{"formula": "Ni5SiAl2", "sg": "Cmmm", "xc": "ML-r2SCAN", "bulk modulus [GPa]": 201}
{"formula": "ordered SrGa1.5Al0.5", "sg": "P3m1", "case": "neutral Ga-site vacancy (V_Ga), Ga-rich conditions", "xc": "ML-r2SCAN", "defect formation energy [eV]": 1.7}
{"formula": "K8OI3Cl3", "sg": "R-3m", "xc": "ML-HSE06", "predicted band gap [eV]": 3.2}
{"formula": "BiLi8Sb2", "sg": "Immm", "xc": "ML-r2SCAN+rVV10", "shear modulus [GPa]": 23}
{"formula": "Hf2CrCoCu8", "sg": "P3m1", "xc": "ML-r2SCAN", "bulk modulus [GPa]": 154}
{"formula": "Fe3Co2V3", "sg": "R3m", "xc": "ML-r2SCAN", "shear modulus [GPa]": 99}
{"formula": "SnHf2 (10-11) surface", "sg": "P63/mmc", "xc": "ML-r2SCAN", "work function [eV]": 3.9}
{"formula": "a-Ti–Ge–Sb–S (14 at.% Ti, 17 at.% Ge, 17 at.% Sb and 52 at.% S)", "xc": "ML-r2SCAN+rVV10", "remark": "a learned potential made the glass", "density [g/cm³]": 3.7}
{"formula": "ordered Cd0.8Mg0.2S", "sg": "I-4", "case": "Mg-site vacancy (V_Mg), growth conditions most conducive to defect formation", "xc": "ML-r2SCAN with HSE06 band edges", "remark": "further charges may be stable", "formation energy with Fermi level in mid gap [eV]": 2.2}
{"formula": "Cs3HSe2O8", "sg": "C2/c", "case": "(11-1) surface", "xc": "ML-r2SCAN", "ionization potential [eV]": 6.1}
{"formula": "1L-ZrSe2 on a 1T-TaSe2 electrode", "xc": "ML-r2SCAN+rVV10 with HSE06 band edges", "remark": "this method failed a lab check", "electron barrier [eV]": 0.3}
{"formula": "a-Si:H (5 at.% H, ρ = 2.470 g/cm³)", "xc": "ML-r2SCAN+rVV10", "remark": "a learned potential made the glass", "Young's modulus [GPa]": 121}
{"formula": "TiIr/amorphous SiO2 interface", "xc": "ML-r2SCAN", "remark": "a learned potential made the glass", "unrelaxed work of separation [J/m²]": 2.1}
{"formula": "ZrDyNS2 (11-1) surface", "sg": "C2/m", "xc": "ML-r2SCAN", "remark": "4f levels left out", "ionization potential [eV]": 5.9}
{"formula": "Ba3Mn2PtO9", "sg": "P-421c", "xc": "ML-r2SCAN+U", "predicted band gap [eV]": 1.8}
{"formula": "ordered Ge0.5Si0.5O2", "sg": "P3121", "case": "Cr dopant on a Ge site (Cr_Ge)", "xc": "ML-r2SCAN with HSE06 band edges", "remark": "further charges may be stable", "transition level above valence band (0/-1) [eV]": 5.0}
{"formula": "a-HfGaPbOx (Hf:Ga:Pb = 53:42:5)", "xc": "ML-r2SCAN+rVV10", "remark": "a learned potential made the glass", "Young's modulus [GPa]": 123}
{"formula": "Li14O15", "sg": "P-1", "xc": "ML-r2SCAN+U", "remark": "without LO-TO splitting", "top optical phonon [cm⁻¹]": 969}
{"formula": "a-Ga–W–Mg–Se (26 at.% Ga, 21 at.% W, 9 at.% Mg and 44 at.% Se)", "xc": "ML-r2SCAN+rVV10", "remark": "a learned potential made the glass", "formation energy [eV/atom]": -0.5}
{"formula": "NaBaCaMg2AlN4", "sg": "P21/m", "xc": "ML-r2SCAN", "electronic permittivity by r2SCAN": 5.4}
{"formula": "PaMn2Li3Se6", "sg": "C2/m", "xc": "ML-r2SCAN and r2SCAN+rVV10", "electronic permittivity": 7.3}
{"formula": "Ca2CuSi3", "sg": "Fmmm", "xc": "ML-r2SCAN", "bulk modulus [GPa]": 73}
{"formula": "Cu4Mg10Ca21Ba3 (01-13) surface", "sg": "P-3m1", "xc": "ML-RPBE", "adsorption energy of N by RPBE [eV]": -1.4}
{"formula": "C10H12CdN4O4", "sg": "P-1", "xc": "ML-r2SCAN", "static permittivity": 4.4}